These calculated values have been blurred a little, so none is exact

polar orthorhombic HfO2, C_O substitution paired with a H atom at an interstitial site
functional: approximate HSE06
binding energy of the -1 complex: 1.77 eV